compound, symmetry, system, method, remark, result
SrZrF6, Fm-3m, -, ML-r2SCAN, -, conduction-band effective mass 4.0 mₑ
melt-quenched amorphous Y2O3-HfO2-B2O3 (molar ratio 33.6:54:12.4), -, -, ML-r2SCAN+rVV10, a learned potential made the glass, formation energy -3.64 eV atom⁻¹
Ca4Co2Mo, Imm2, -, ML-r2SCAN, -, estimated band gap 0.00 eV
Mg on GaAs(110), -, -, ML-r2SCAN, -, interfacial energy -0.21 J/m2
ZnNiSeI2, P2_1/c, -, ML-r2SCAN+rVV10, -, "κ_L (avg., isotopically pure, 300 K, r2SCAN-BTE) 1.31 W m-1 K-1"
FePd2O6, P-31m, -, ML-HSE06, -, estimated band gap 0.46 eV
CsS2AtO8 (20-1), C2/m, from the bulk band edges, ML-HSE06, -, valence band maximum below the vacuum level 8.24 eV
Ba5Ru4TeO14, P4/mnc, -, ML-r2SCAN, without LO-TO splitting, maximum zone-center phonon frequency (no LO-TO splitting) 748 1/cm
MnPtS4, C2/m, -, ML-r2SCAN and r2SCAN+rVV10, -, low-frequency dielectric constant 17.6
BPS4, I222, at 300 K, ML-r2SCAN+rVV10, -, κ_lat without phonon-isotope scattering 11.6 W m-1 K-1
Cs7K3TlInI8Br6, R3, -, ML-r2SCAN+rVV10, -, conduction-band effective mass 1.75 mₑ
Mg3AlGe2, Pnma, -, ML-r2SCAN, -, shear modulus μ 29.5 GPa
Ba2YWO6, C2/m, -, ML-r2SCAN+U, -, conduction-band effective mass 0.87 mₑ
V3Sb2S6, P6_3/mcm, -, ML-r2SCAN, -, shear modulus μ 29.1 GPa
UReO6, Pc, -, ML-r2SCAN+rVV10, -, estimated band gap 0.23 eV
Ca3La6Ga2Si9Ni3, F-43m, -, ML-r2SCAN, -, bulk modulus 72 GPa
TiTa7Nb8C16 (031), P-1, -, ML-r2SCAN, -, surface energy 1.64 J/m2
W(110)/SnO2(100) (rutile structure) interface, -, -, ML-r2SCAN+rVV10, this method failed a lab check, ideal work of separation (W_sep) 3.65 J/m2
Rb3TeF7, Cm, -, ML-r2SCAN, -, valence-band hole effective mass 13.7 mₑ
amorphous As27Ag20Se53, -, -, ML-r2SCAN+rVV10, a learned potential made the glass, formation energy -0.03 eV atom⁻¹
L21 Co2FeAl(110) on a rhombohedral BiAlO3(11-20) substrate, -, -, ML-r2SCAN+rVV10, this method failed a lab check, separation work 2.17 J/m2
Lu3Mg2Sb3Ru4, Fm-3m, -, ML-r2SCAN, -, shear modulus μ 64 GPa
β-Ca3N2 (10-11), -, from the bulk band edges, ML-r2SCAN, -, valence band maximum below the vacuum level 2.90 eV
Co2Cr5Pd4, C2/m, -, ML-r2SCAN, -, ΔH_f 0.03 eV atom⁻¹